At the ML-HSE level, beryllium sulphide (BeS) (P63mc) shows an electronic contribution to the dielectric constant of 4.9.